Predictions of a model fitted to DFT for materials that may not exist

Q: What does ML-r2SCAN give for tetragonal Cu1 Mg1 Mo4 in P4/mmm?
A: The total DOS at the Fermi energy is 0.506 per eV per atom.

Task: estimate the ML-r2SCAN result for orthorhombic Al5 Mg4 in Cmmm.
Answer: total DOS at the Fermi energy 0.363 per eV per atom

Q: What does ML-r2SCAN give for InMoN2 in P-3?
A: The total DOS at the Fermi energy is 0.205 per eV per atom.

Q: What does ML-r2SCAN give for rhombohedral Ga1 Li4 Ru3 in R3m?
A: The total DOS at the Fermi energy is 0.418 per eV per atom.

Task: estimate the ML-r2SCAN result for tetragonal Co6 La1 P2 in P4/mmm.
Answer: total DOS at the Fermi energy 0.65 per eV per atom

Task: estimate the ML-r2SCAN result for orthorhombic Al5 Sn3 in Cmmm.
Answer: total DOS at the Fermi energy 0.433 per eV per atom

Task: estimate the ML-r2SCAN result for Ba2MnAg3O12 in R-3m.
Answer: total DOS at the Fermi energy 0.389 per eV per atom

Q: What does ML-r2SCAN give for tetragonal Ag1 Sc2 Sn4 in I4/mmm?
A: The total DOS at the Fermi energy is 0.448 per eV per atom.

Q: What does ML-r2SCAN give for tetragonal Bi1 In1 La6 in P4/mmm?
A: The total DOS at the Fermi energy is 1.24 per eV per atom.

Task: estimate the ML-r2SCAN result for Ca2TiNbAl2Ir4 in C2/m.
Answer: total DOS at the Fermi energy 0.587 per eV per atom

Task: estimate the ML-r2SCAN result for Ac5Pb3Ga in P63/mcm.
Answer: total DOS at the Fermi energy 0.69 per eV per atom

Q: What does ML-r2SCAN give for SrRh2Ga2 in I4/mmm?
A: The total DOS at the Fermi energy is 0.226 per eV per atom.